| crystal | symmetry | method | n_c(589 nm) |
|---|---|---|---|
| monoclinic SnTiO4 | C2/c | ML-r²SCAN shifted to the HSE06 gap | 2.22 |
| orthorhombic NbC2H6TeCl5 | Cmc21 | ML-r²SCAN+rVV10 shifted to the HSE06 gap | 2.26 |
| orthorhombic ordered Ba2Hf0.5Zr0.5O4 | P212121 | ML-r²SCAN shifted to the HSE06 gap | 2.01 |
| monoclinic Cs2K2Rb2Br3Cl3 | C2/c | ML-r²SCAN+rVV10 shifted to the HSE06 gap | 1.59 |
| trigonal TlCdPCl6 | P312 | ML-r²SCAN+rVV10 shifted to the HSE06 gap | 2.05 |
| orthorhombic Ba3Mn7O10 | Pmmn | ML-r²SCAN+U shifted to the HSE06 gap | 2.16 |
| monoclinic Zr3PbSeBr6Cl7 | Pm | ML-r²SCAN+rVV10 shifted to the HSE06 gap | 2.17 |
| monoclinic Y2Pt3O9 | P21 | ML-r²SCAN+U shifted to the HSE06 gap | 2.61 |
| orthorhombic CaYCuTe2Se | Cmcm | ML-r²SCAN+rVV10 shifted to the HSE06 gap | 3.35 |
| triclinic Cr2FeHgSb2O12 | P1 | ML-r²SCAN+U shifted to the HSE06 gap | 2.50 |
| Mg2CoF7 | Pnma | ML-r²SCAN+U shifted to the HSE06 gap | 1.50 |
| tetragonal Ac3NS3 | P-42m | ML-r²SCAN+rVV10 shifted to the HSE06 gap | 2.54 |
| C4H4N4O8 | P-1 | ML-r²SCAN shifted to the HSE06 gap with spin–orbit coupling | 1.69 |
| orthorhombic Na10Zn4O9 | Pbam | ML-r²SCAN shifted to the HSE06 gap | 1.78 |
| tetragonal Sr2EuZn2NbO8 | I4/mcm | ML-r²SCAN shifted to the HSE06 gap | 2.09 |
| trigonal KMnVCl6 | P312 | ML-r²SCAN+U+rVV10 shifted to the HSE06 gap | 1.74 |
| monoclinic RbTlCdSe3 | C2 | ML-r²SCAN+rVV10 shifted to the HSE06 gap | 2.95 |
| orthorhombic Cs5SiAs3 | Pnma | ML-r²SCAN+rVV10 shifted to the HSE06 gap | 3.18 |
| orthorhombic LuMgAlO4 | Pnma | ML-r²SCAN+U shifted to the HSE06 gap | 1.80 |
| Mg7Br2F12 | Amm2 | ML-r²SCAN shifted to the HSE06 gap with spin–orbit coupling | 1.52 |
| rhombohedral Rb2Pb(SeO3)2 | R-3m | ML-r²SCAN shifted to the HSE06 gap with spin–orbit coupling | 1.79 |
| K2LuWO4(PO4) | Ibca | ML-r²SCAN shifted to the HSE06 gap | 1.71 |
| orthorhombic CaAuAlO4 | P212121 | ML-r²SCAN shifted to the HSE06 gap | 2.08 |
| trigonal Fr2LiAl3Cr3F21 | P312 | ML-r²SCAN shifted to the HSE06 gap | 1.46 |
| monoclinic Cs4Ho4Cd4Po3Te9 | C2/m | ML-r²SCAN+rVV10 shifted to the HSE06 gap | 3.08 |
| orthorhombic Ge2H2F3PO | P212121 | ML-r²SCAN+rVV10 shifted to the HSE06 gap | 1.78 |
| orthorhombic Bi3GaSe6 | Cmc21 | ML-r²SCAN shifted to the HSE06 gap with spin–orbit coupling | 4.59 |
| monoclinic LiScSi2S6 | C2/c | ML-r²SCAN shifted to the HSE06 gap | 2.45 |
| rhombohedral Ag4Mo8W9O55 | R3c | ML-r²SCAN+U shifted to the HSE06 gap | 2.18 |
| triclinic Cs4Rb4Li2NiH12 | P-1 | ML-r²SCAN shifted to the HSE06 gap | 1.74 |
| orthorhombic SrVO3F | Pnma | ML-r²SCAN+rVV10 shifted to the HSE06 gap | 1.99 |
| orthorhombic Zn2CdTe3H12O18 | Amm2 | ML-r²SCAN+rVV10 shifted to the HSE06 gap | 1.81 |